Estimated by a model fitted to DFT

| Compound | Functional | Remark | Result |
|---|---|---|---|
| film of Pca2_1 HfO2(100) on P4/nmm LiOH(001) | ML-r2SCAN+rVV10 | - | separation work 1.09 J/m2 |
| Pt(111) on LaB6(111) (calcium hexaboride structure) | ML-r2SCAN+rVV10 | this method has passed no lab check, and failed one on pairs that react | ideal work of separation (W_sep) 3.28 J/m2 |
| Fm-3m Au(111) on Pm-3m TbZn(110) | ML-r2SCAN+rVV10 | - | separation work 2.83 J/m2 |
| film of R-3m B13C2(0001) on Pnma LaRhO3(110) | ML-r2SCAN+rVV10 | this method failed a lab check: work of separation | separation work 4.39 J/m2 |
| film of P4/mbm YB4(100) on Fm-3m ThO2(111) | ML-r2SCAN+rVV10 | this method failed a lab check: work of separation | separation work 1.35 J/m2 |
| F-43m CuCl(110) on P63/mmc MnTe(10-12) | ML-r2SCAN+rVV10 | - | separation work 0.43 J/m2 |
| film of Pm-3m PrCd(100) on Fm-3m PaN(100) | ML-r2SCAN+rVV10 | - | separation work 1.84 J/m2 |
| film of Pm-3m HoTl(110) on Pmmn CuTe(001) | ML-r2SCAN+rVV10 | - | separation work 1.21 J/m2 |
| Au(001) on ZnWO4(010) (wolframite structure) | ML-r2SCAN+rVV10 | this method failed a lab check: a work of adhesion's change between two substrates | ideal work of separation (W_sep) 0.61 J/m2 |
| P-3m1 Co2AlSi2(01-11) on P4/mbm V3B2(100) | ML-r2SCAN+rVV10 | - | separation work 4.86 J/m2 |
| film of Pnma Nb2C(100) on Fd-3m Fe3O4(111) | ML-r2SCAN+rVV10 | - | separation work 3.76 J/m2 |
| film of P-6m2 WN(0001) on Pnma MgB4(100) | ML-r2SCAN+rVV10 | this method failed a lab check: work of separation | separation work 3.87 J/m2 |
| I4/mcm CoSn2(110) on Fm-3m Pd(100) | ML-r2SCAN+rVV10 | - | separation work 3.33 J/m2 |
| film of Fm-3m NdSb(100) on I4/mcm W5Si3(100) | ML-r2SCAN+rVV10 | - | separation work 1.85 J/m2 |
| film of Pnnm FeAs2(010) on P-3m1 Ba3MgNb2O9(0001) | ML-r2SCAN+rVV10 | - | separation work 0.63 J/m2 |
| film of P-31c Ti6O(0001) on Fm-3m MgS(100) | ML-r2SCAN+rVV10 | this method failed a lab check: work of separation | separation work 1.89 J/m2 |
| film of Cmce Bi2TeO6(010) on I4mm BaSrTi2O6(110) [perovskite (100)] | ML-r2SCAN+rVV10 | - | separation work 1.61 J/m2 |
| film of Pnnm PtGe2(110) on P4/nmm SrHBr(001) | ML-r2SCAN+rVV10 | this method failed a lab check: work of separation | separation work 0.27 J/m2 |
| film of I4/mmm NbGa3(112) on Pnma GeS(001) | ML-r2SCAN+rVV10 | this method failed a lab check: work of separation | separation work 0.91 J/m2 |
| R3m GeTe(11-20) on Pnnm FeSe2(101) | ML-r2SCAN+rVV10 | - | separation work 0.5 J/m2 |
| film of Fm-3m DyH2(110) on Pm-3m TiRe(100) | ML-r2SCAN+rVV10 | - | separation work 3.02 J/m2 |
| film of P6/mmm YCu5(11-21) on P4_2/mnm IrO2(100) | ML-r2SCAN+rVV10 | - | separation work 3.52 J/m2 |
| P6/mmm YCu5(0001) on I41/amd Mo2N(001) | ML-r2SCAN+rVV10 | - | separation work 3.21 J/m2 |
| film of Pnma CaH2(011) on Pbca ZnAs(010) | ML-r2SCAN+rVV10 | - | separation work 1.32 J/m2 |
| film of Pnma Ru2Si(001) on Fm-3m VH2(111) | ML-r2SCAN+rVV10 | - | separation work 2.9 J/m2 |
| film of P6/mmm YbSi2(10-11) on P3_221 SiO2(10-10) | ML-r2SCAN+rVV10 | this method failed a lab check: work of separation | separation work 2.39 J/m2 |
| film of R-3m HgIn(01-12) on P4_2/mnm SnO2(101) | ML-r2SCAN+rVV10 | this method failed a lab check: work of separation | separation work 1.26 J/m2 |
| Au(001)/ZrC(001) | ML-r2SCAN+rVV10 | this method has passed no lab check, and failed one on pairs that react | ideal work of separation (W_sep) 2.11 J/m2 |
| CuZn(110) on HfGeO4(001) (scheelite structure) | ML-r2SCAN+rVV10 | this method failed a lab check: a work of adhesion's change between two substrates | ideal work of separation (W_sep) 0.64 J/m2 |
| film of Cmcm HfSi2(010) on P-3m1 Sb2Te(0001) | ML-r2SCAN+rVV10 | - | separation work 1.43 J/m2 |
| film of I4/m Ti5Se4(100) on I4/mcm Hf2Ge(112) | ML-r2SCAN+rVV10 | - | separation work 1.72 J/m2 |
| film of I4_1/amd Sn(100) on R-3m Bi4Se3(0001) | ML-r2SCAN+rVV10 | - | separation work 0.5 J/m2 |